Surrogate-model predictions

compound  system  method  remark  result
monoclinic ZrO2  Ta_Zr substitutional defect adjacent to a single Zn atom replacing Zr  estimated HSE06  shallow levels aren't counted  ε(-1/-2) measured down from the conduction band edge 0.22 eV
hexagonal GaN  Cr atom at an interstitial site beside Mn at a Ga site  ML-HSE06  shallow levels aren't counted  transition level below conduction band (+2/+1) 2.14 eV